Surrogate-model predictions for real and hypothetical materials (not first-principles results)

K3Ca2PuO6 in C2/m, neutral Ca vacancy, Ca-rich
functional: ML-r²SCAN
formation energy E_f: 8.2 eV

V(110) on TiC(001) (rock salt structure)
functional: ML-r2SCAN+rVV10
remark: this method failed a lab check
W_sep: 4.2 J/m2

Zr2TiIn2 intermetallic in C2/m
functional: ML-r²SCAN
formation energy per atom: -0.3 eV per atom

PbSr3 intermetallic in Fm-3m
functional: ML-r2SCAN+rVV10
formation energy per atom: -0.4 eV per atom

film of pyrite CoS2(100) on tetragonal BaWO4(001), lattice match 4
functional: ML-r2SCAN+rVV10 with HSE06 band edges
remark: this method failed a lab check
n-type Schottky barrier height: 2.5 eV

Li21GdSi2Pd15Au2 in I4/mmm
functional: ML-r²SCAN
bulk modulus K: 69 GPa

RbGa2Ti2NbO10 in P1
functional: ML-r²SCAN
hole effective mass m_p*: 6 m0

amorphous SiO2/HfO2 with an oxide layer of 75% Sr and 25% Ra
functional: ML-r²SCAN
remark: a learned potential made the glass; this method failed a lab check; the HfO2 is largely crystalline
V_th shift: -1.19 V

CuHf6N4 in Cmcm
functional: ML-r²SCAN
formation energy per atom: -1.5 eV per atom

Ta(110) on Sr-ended SrHfO3(010) (orthorhombic perovskite structure)
functional: ML-r2SCAN+rVV10 with HSE06 band edges
n-type Schottky barrier height: 1.2 eV

stack with a mixed oxide of strontium (50%) and gallium (50%) between amorphous SiO2 and amorphous HfO2
functional: ML-r²SCAN
remark: a learned potential made the glass; this method failed a lab check; the HfO2 is largely crystalline
V_th shift: -0.62 V

Sr2MgS3 in P-3m1
functional: ML-HSE
predicted band gap: 3.5 eV

Al0.0625Ga0.9375P0.625Sb0.375/GaAs heterojunction on GaAs(001)
functional: ML-HSE06+SOC
remark: this method failed a lab check
CBO (GaAs − Al0.0625Ga0.9375P0.625Sb0.375): -0.4 eV

H7C9BrN2O4 in P2_1
functional: ML-r²SCAN
predicted band gap: 2.3 eV

crystalline Nb3Fe in contact with amorphous Al2O3, interfacial oxygen 7 nm⁻²
functional: ML-r²SCAN
remark: a learned potential made the glass; this method failed a lab check
effective work function: 4.3 eV

RhCuAl2 in R-3m
functional: ML-HSE
predicted band gap: 0.0 eV